# Output of a DFT surrogate for known or invented materials (not simulated directly)

We ran ML-DFT-r2SCAN on C8Nb3Y6 (P-31m) and found that its estimated band gap is 0.0 eV.
We ran ML-r2SCAN+rVV10 on single-layer WSe2 on an AuAl2 (111) electrode and found that its unrelaxed separation energy per unit area is 0.5 J m⁻².
We ran ML-DFT-r2SCAN on the C7Mn4Ti3(11-26) surface (R-3m) and found that its surface energy σ is 2.0 J m⁻².
We ran ML-r2SCAN+rVV10 on single-layer GaTe on a W (100) electrode and found that its unrelaxed separation energy per unit area is 3.9 J m⁻².
We ran ML-DFT-r2SCAN on an amorphous SiO2/HfO2 gate stack with 75% V–25% Ba oxide dipole layer (remark: a learned potential made the glass; this method failed a lab check; the HfO2 is largely crystalline) and found that its threshold voltage shift ΔVth is -0.59 V.
We ran ML-DFT-r2SCAN on the (0001) surface of CaBe2P2 (P-3m1) and found that its IP is 4.8 eV.
We ran ML-DFT-r2SCAN on PdCr7N16 (P-6m2) and found that its shear modulus G is 185 GPa.
When Cs on P's site in CsKNaBP2 (P4/nmm) (in the growth that favours it most) is calculated with ML-r2SCAN+rVV10 with HSE06 band edges (remark: further charges may be stable), the formation energy ΔEf with the Fermi level at the center of the bandgap is 3.1 eV.
When Pmmn Cu3Sn(021) on Im-3m V(100) is calculated with ML-r2SCAN+rVV10 (remark: this method failed a lab check), the work of separation (WoS) is 3.4 J m⁻².
We ran ML-DFT-HSE06 on (C6H4S4)(C6O2I4) (P-1) and found that its estimated band gap is 2.4 eV.
We ran ML-HSE06 + spin-orbit coupling on the In0.5625Al0.4375As0.4375P0.5625/In0.625Al0.25Ga0.125As0.5625Sb0.4375 heterojunction (substrate: In0.1875Ga0.8125Sb(001)) (remark: this method failed a lab check) and found that its conduction band offset of In0.625Al0.25Ga0.125As0.5625Sb0.4375 with respect to In0.5625Al0.4375As0.4375P0.5625 is -0.2 eV.
We ran ML-r2SCAN+rVV10 on Na3Li(C2O4)2 (P1) and found that its ΔHf is -1.7 eV atom⁻¹.
We ran ML-DFT-r2SCAN on HLuPo (P-6m2) and found that its electron effective mass is 0.4 m0.
When B2Cs2O13S3 (P21/c) is calculated with ML-DFT-r2SCAN, the low-frequency dielectric constant is 5.2.
When the VNi3 (101)/Sm2O2Se (01-11) interface is calculated with ML-r2SCAN+rVV10 with HSE06 band edges (remark: this method failed a lab check; 4f levels left out), the electron barrier height is 0.8 eV.
We ran ML-DFT-r2SCAN on CoHf2In2Ir2Ru (Cm) and found that its estimated band gap is 0.0 eV.
We ran ML-DFT-r2SCAN on Ca5Ni (P4/mmm) and found that its ΔHf is 0.0 eV atom⁻¹.
When Ca3Ti2O7 (I4/mmm) is calculated with ML-DD-RSH-CAM with spin-orbit coupling, the estimated band gap is 4.5 eV.
When Dy16MgPm47 (P42/m) is calculated with ML-DFT-PBEsol (remark: 4f levels left out), the estimated band gap is 0.0 eV.
When Ag4Ge2Ru3 (P-62m) is calculated with ML-DFT-r2SCAN, the estimated band gap is 0.0 eV.
When C5N3Ti16 (Cm) is calculated with ML-DFT-r2SCAN, the ΔHf is -1.0 eV atom⁻¹.
We ran an ML model of the study of adsorption in HSE06 (starting from r2SCAN's structures) on the Cu2HfSn(110) surface (Fm-3m) and found that its E_ads(N) from HSE06 is -1.8 eV.
We ran ML-r2SCAN+rVV10 on the Be2C2Ge(001) surface (P42/nmc) and found that its IP is 4.0 eV.
We ran ML-r2SCAN with HSE06 band edges on RhO2 on Si(110), with segregated Er (remark: this method failed a lab check; 4f levels left out) and found that its electron barrier height is 0.5 eV.
We ran ML-DFT-r2SCAN on the GaNb2(100) surface (P42/mnm) and found that its surface energy σ is 2.3 J m⁻².
We ran ML-r2SCAN+rVV10 on Ge2PdS2Te2 (P-1) and found that its valence-band hole effective mass is 0.7 m0.
We ran an ML model of a dielectric-dependent hybrid + spin-orbit coupling on the β-Al1.25In0.5Ga0.25O3/β-AlIn0.25Ga0.75O3 heterojunction (substrate: β-Al0.75Ga1.25O3(−201)) (remark: this method failed a lab check) and found that its valence band offset of β-Al1.25In0.5Ga0.25O3 with respect to β-AlIn0.25Ga0.75O3 is 0.2 eV.
When the MgSe/CdSe heterojunction (substrate: InP(110)) is calculated with ML-HSE06 + spin-orbit coupling (remark: this method failed a lab check), the valence band offset of MgSe with respect to CdSe is -1.0 eV.
When the GaOs3Si2Zr3(10-11) surface (P-62m) is calculated with ML-DFT-r2SCAN, the surface energy σ is 2.5 J m⁻².
When IrO4Pb2 (Pbca) is calculated with ML-DFT-r2SCAN, the bulk modulus B0 is 55 GPa.
We ran ML-DFT-r2SCAN on CuTe5 (P-3m1) and found that its ΔHf is 0.1 eV atom⁻¹.
When a neutral silver-site vacancy in Ag4Na2S3 (C2/m) (under silver-rich conditions) is calculated with ML-DFT-r2SCAN, the defect formation enthalpy ΔHf is 0.2 eV.